Estimated by a model fitted to DFT

monoclinic HfO2 [P21/c], Sr on Hf's site next to interstitial vanadium (V, which isn't a vacancy) | ML-estimated HSE | pairing energy (energy cost of separating the pair) for Sr_Hf′′ + vanadiumᵢ••• → (Sr_Hf-vanadiumᵢ)•: 1.9 eV